These calculated values have been blurred a little, so none is exact

polar orthorhombic HfO2, single H interstitial and substitutional Ti on the Hf site side by side by approximate HSE06 (remark: some electrons of Ti_Hf–H_i(-6) may be the host's own; Ti_Hf–H_i(-6) may not be converged) => association energy for Ti_Hf(-2) + H_i(-1) + 3 e⁻ → Ti_Hf–H_i(-6) 0.46 eV
alpha-quartz SiO2 (space group P3221), F on O's site next to Sn on Si's site by approximate HSE06 => equilibrium binding energy at mid-gap 0.64 eV
wurtzite AlN, Ga at a site normally held by Al in the first coordination shell of one N atom in an interstitial position by approximate HSE06 => binding energy in the neutral charge state -0.26 eV
monoclinic ZrO2 (space group P21/c), Nb_Zr-Sc_Zr complex by approximate HSE06 => association energy for Nb_Zr(+1) + Sc_Zr(0) → Nb_Zr–Sc_Zr(+1) 0.15 eV
θ-Al2O3, Ga on Al's site next to a vacancy of Al by approximate HSE06 => binding energy of the pair in charge state -1 -0.33 eV
4H-SiC, Ga on the Si site next to Si at a C site by approximate HSE06 (remark: Ga_Si–Si_C can rearrange into a lower defect) => neutral binding energy 1.05 eV
wurtzite ZnO (space group P63mc), nearest-neighbour pair of the Na-on-Zn substitution and an extra Li atom between lattice sites by approximate HSE06 (remark: a level of Na_Zn may be missing) => binding energy evaluated at the conduction band's bottom 0.65 eV
wurtzite GaN, complex of boron at a gallium site and an extra, interstitial hydrogen atom by approximate HSE06 => fixed-charge binding energy (q = +1) 1.47 eV
beta-Ga2O3 (space group C2/m), Al substituting for Ga directly beside Mg occupying one Ga site by approximate HSE06 => binding energy (positive if they attract) (Al_Ga(0) + Mg_Ga(-1) → Al_Ga–Mg_Ga(-1)) 0.27 eV